Surrogate-model predictions

Formula  Symmetry  Case  Method  Remark  Result
3C-SiC  F-43m  Li occupying one C site immediately neighbouring Be occupying one Si site  ML-predicted HSE06  shallow levels aren't counted  transition level below conduction band (0/-1) 0.82 eV
monoclinic HfO2  P21/c  P substituting for O in the first coordination shell of substitutional As on the Hf site  surrogate HSE06  shallow levels aren't counted  ε(+6/+4) − E_V 1.34 eV
TiO2  I41/amd  0 state of Pd on interstitial sites, anatase  surrogate r2SCAN  -  diffusion barrier 0.97 eV
C-type Sc2O3  -  titanium on the scandium site next to zinc on the scandium site  ML-predicted HSE06  -  binding energy of the complex formed via Ti_Sc(0) + Zn_Sc(-1) → Ti_Sc–Zn_Sc(-1) 0.17 eV
wurtzite AlN  -  La_Al-Sc_Al complex  ML-HSE06  -  complex binding energy for total charge 0 0 eV
baddeleyite (ZrO2)  -  Ta_Zr-W_Zr pair  ML-estimated HSE06  shallow levels aren't counted  ε(+3/+2) referenced to the valence band edge 2.82 eV
bulk hexagonal BN  -  C occupying one N site directly beside a single Sr atom replacing B  ML-HSE06  -  binding energy when E_F lies at mid-gap 0.74 eV
zircon-type HfSiO4  -  Re on Hf's site next to Si on Hf's site  ML-estimated HSE06  shallow levels aren't counted  transition level above valence band (+2/+1) 2.57 eV
sphalerite ZnTe  -  vacancy of Te next to interstitial F  ML-HSE06  -  binding energy for v_Te(+2) + F_i(-1) → v_Te–F_i(+1) 1.38 eV
C  Fd-3m  substitutional Mo on the C sublattice diffusing with a C vacancy in the +2 charge state, diamond-cubic  surrogate r2SCAN  -  migration enthalpy 8.77 eV
rutile GeO2  P42/mnm  one P atom in place of a host O atom and the N_O substitutional defect on neighbouring sites  ML-HSE06  -  binding energy (positive if they attract) (N_O(0) + P_O(0) → N_O–P_O(0)) 0.98 eV
InGaZnO4  P2/m  nearest-neighbour configuration of one Cr atom in an interstitial position and a single Cr interstitial, an ordered alloy  surrogate HSE06  shallow levels aren't counted  +2/+1 level relative to the VBM 2.37 eV
In0.5Ga0.5As, with In and Ga in alternate (001) planes (the real alloy is mostly random)  -  C_Ga-K_Ga complex  surrogate HSE06  -  complex binding energy, C_Ga(+1) + K_Ga(0) → C_Ga–K_Ga(+1) 0.9 eV
alpha-Al2O3  R-3c  nearest-neighbour pair of As occupying one O site and S occupying one O site  ML-predicted HSE06  -  binding energy in the neutral charge state 0.67 eV
wurtzite GaN  -  N_i interstitial beside an extra, interstitial Li atom  estimated HSE06  -  energy released by the reaction Li_i(+1) + N_i(+1) → Li_i–N_i(+2) -0.36 eV
garnet Y3Al5O12  -  0 state of Pd_int  ML-HSE06  -  migration barrier 0.56 eV
zinc-blende InP  -  nearest-neighbour configuration of Ag on the In sublattice and the H_i defect  ML-predicted HSE06  -  defect-pair binding energy for Ag_In(-2) + H_i(+1) → Ag_In–H_i(-1) 1.33 eV
Si2N2O  Cmc21  single Se atom replacing O paired with the S-on-N substitution at nearest-neighbour distance  ML-predicted HSE06  -  binding energy (positive if they attract) (Fermi level at the valence band's top) -0.52 eV
rutile SnO2  -  +2 state of mobile interstitial Fe  ML-estimated HSE06  -  kinetic barrier to long-range diffusion 0.71 eV
2H-MoS2  P63/mmc  C_S-Li_Mo complex  estimated HSE06  -  binding energy (positive if they attract) (C_S(0) + Li_Mo(-1) → C_S–Li_Mo(-1)) 1.4 eV
c-In2O3  -  S substituting for O immediately neighbouring substitutional Al on the In site  ML-predicted HSE06  -  binding energy for all-neutral constituents 0.32 eV
A-La2O3  -  nearest-neighbor pair of interstitial copper and an Y_La substitution  ML-estimated HSE06  shallow levels aren't counted  position of the +3/+2 level above the VBM 0.54 eV
diamond cubic Si  Fd-3m  nearest-neighbor pair of substitutional Pt on the Si sublattice and Ag at a Si site  estimated HSE06  -  binding energy (positive if they attract) (Fermi level at the conduction band's bottom) 1.39 eV
zinc-blende GaSb  -  complex of Lu occupying one Ga site and the Y_Ga substitutional defect at nearest-neighbour separation  ML-HSE06  -  binding energy of the neutral pair -0.05 eV